formula	symmetry	theory	interband ε2 (0.5 eV)
LaRh₂Mg	Pna2₁, No. 33	ML-r2SCAN	53